Estimates from a network trained on simulations for real and hypothetical materials (not first-principles results)

K₂GeP₂ (Ibam, orthorhombic) by ML-r2SCAN+rVV10 → formation energy -0.51 eV per atom
Sb(0001) on BeAl2O4(100) (olivine structure) by ML-r2SCAN+rVV10 with HSE06 band edges → electron barrier 5.38 eV